Q: What does ML-r2SCAN+rVV10 shifted to the HSE06 gap give for monoclinic Fe₂CrCsTeS₆ [C2, #5]?
A: The predicted absorption onset relative to the band gap is 0.148 eV.

Task: estimate the ML-r2SCAN shifted to the HSE06 gap with spin–orbit coupling result for orthorhombic PCl₅ (phosphorus pentachloride) [Cmce, #64].
Answer: predicted absorption onset relative to the band gap 0.230 eV

Task: estimate the ML-r2SCAN+rVV10 shifted to the HSE06 gap result for monoclinic LaSbCl₆ [C2, #5].
Answer: predicted absorption onset relative to the band gap 0.106 eV

Task: estimate the ML-r2SCAN shifted to the HSE06 gap result for orthorhombic ZrBaKF₇ [Pnma, #62].
Answer: predicted absorption onset relative to the band gap 0.107 eV

Task: estimate the ML-r2SCAN shifted to the HSE06 gap result for Dy3Al5O12 [Ia-3d] (remark: 4f levels left out).
Answer: predicted absorption onset relative to the band gap 0.567 eV

Q: What does ML-r2SCAN shifted to the HSE06 gap give for monoclinic IrAgF₆ [C2/m, #12]?
A: The predicted absorption onset relative to the band gap is 0.045 eV.

Q: What does ML-r2SCAN shifted to the HSE06 gap give for rhombohedral WInYBaO₆ [R3m, #160]?
A: The predicted absorption onset relative to the band gap is 0.238 eV.

Task: estimate the ML-r2SCAN+U shifted to the HSE06 gap result for monoclinic V₂MnAg₂SrO₈ [C2/c, #15].
Answer: predicted absorption onset relative to the band gap 0.269 eV